Within ML-HSE06, N_O in Ga₃O₇P (#160) (remark: further charges may be stable) is found to have a transition level above valence band (0/-1) of 1.88 eV.

Within ML-r2SCAN with HSE06 band edges, Nb_Zr in N₂ZnZr (#166) (in the growth that favours it most) (remark: further charges may be stable) is found to have a formation energy with Fermi level in mid gap of 0.56 eV.

Within ML-r2SCAN with HSE06 band edges, the VPt/α-Ga₂O₃(0001) interface (remark: this method failed a lab check) is found to have an electron barrier of 0.58 eV.

a largely disordered Ni₃Zr gate on a-SiO₂ was studied in ML-r2SCAN (remark: a learned potential made the glass; this method failed a lab check), where its effective work function equals 3.80 eV.

Within ML-r2SCAN, Sr2InGaO5 (Cmc21) is found to have a static dielectric constant of 12.8.

Within ML-r2SCAN, AlBi₂₁Ge₇Y₉ (#204) is found to have a shear modulus of 17.1 GPa.

Within ML-r2SCAN+rVV10, melt-quenched amorphous Ta₀.₆₃Al₀.₂₇Ti₀.₁Ox (remark: a learned potential made the glass) is found to have a density of 6.40 g/cm³.

Co(0001)/monolayer α-In₂Se₃ (octahedral In down) was studied in ML-r2SCAN+rVV10, where its unrelaxed work of separation equals 2.21 J/m².

Within ML-r2SCAN+rVV10, melt-quenched amorphous Ge–As–Te (48 at.% Ge, 13 at.% As and 39 at.% Te) (remark: a learned potential made the glass) is found to have a formation energy of 0.09 eV/atom.

In₃₂PtSn₇Ta₂₄ (100) (#8) was studied in ML-r2SCAN+rVV10, where its surface energy equals 1.11 J/m2.

Al₃In₉Mg₄S₂₄Zn₂ (#166) was studied in ML-r2SCAN+rVV10, where its bulk modulus equals 77 GPa.

The (112) surface of ZnInAsSe (Pmm2) was studied in ML-r2SCAN, where its surface energy equals 0.51 J/m2.

Within ML-r2SCAN+rVV10, MgSc2SnO6 (R-3) is found to have a shear modulus of 79 GPa.

the LuSi/AlAs(001) interface was studied in ML-r2SCAN, where its interface energy equals 0.08 J/m².

Within ML-r2SCAN, Sr2Zn2W3S11 (Pmn21) is found to have a shear modulus of 15.0 GPa.

L21 Co₂FeSi was studied in ML-r2SCAN, quasi-harmonic to first order, where its mean linear thermal expansion at 300 K by r2SCAN equals 7.9 10⁻⁶/K.

Within ML-r2SCAN, NiRhSnZn (110) (#216) is found to have an adsorption energy of N by r2SCAN of 0.65 eV.

In₄O₁₂Ti₃ (#148) was studied in ML-r2SCAN+rVV10, where its shear modulus equals 79 GPa.

The (112) surface of Mg4Te3S (P-4m2) was studied in ML-r2SCAN+rVV10, where its ionization energy equals 6.06 eV.

Within ML-r2SCAN+rVV10, SrCaBi6Cl6O8 (P-4m2) is found to have a hole mass of 1.92 m_e.

Within ML-r2SCAN, PdRh (101) (#123) is found to have an adsorption energy of OOH by r2SCAN of 3.44 eV.

Within ML-r2SCAN, amorphous Fe80B13Co7 (remark: a learned potential made the glass) is found to have a density of 7.54 g/cm³.

Within ML-r2SCAN+rVV10, WC(11-20) grown on Mo₃Lu(110) (Pm-3n) (remark: this method failed a lab check) is found to have a work of separation of 5.30 J/m².

Within ML-r2SCAN with HSE06 band edges, the ZrC/Ga₂AsP(110) interface (remark: this method failed a lab check) is found to have an electron barrier of 0.90 eV.